Predictions of a model fitted to DFT

According to ML-DFT-HSE06, rhombohedral Fe3ScO6 [R-3] has a predicted bandgap energy of 3.40 eV.